A fitted model's guesses for real and hypothetical materials:

Within ML-DFT (r2SCAN), Zr5O2N5 (C2/m, no. 12) is found to have a ΔE_f of -2.28 eV/atom.